Machine-learning estimates (not first-principles results):

Q: What does ML-r2SCAN+rVV10 give for a (01-15)-oriented Na4 Pu3 S8 Y1 surface [R-3m, No. 166] (from the bulk band edges)?
A: The IP is 4.04 eV.

Task: estimate the ML-r2SCAN+rVV10 result for amorphous Hf62Nb38 oxynitride with 16% N (remark: a learned potential made the glass).
Answer: formation energy -3.08 eV/atom

Q: What does ML-r2SCAN+rVV10 give for Y8PdGe3Te4 [R-3m]?
A: The intraband plasma frequency is 1.87 eV.

Task: estimate the ML-r2SCAN+rVV10 result for La1 Mo2 Nb1 O14 Ti2 [P2$_1$/c, No. 14] (temperature: 300).
Answer: isotope-pure κ$_{ph}$ at room temperature, averaged over directions (BTE, r2SCAN) 1.40 W m⁻¹ K⁻¹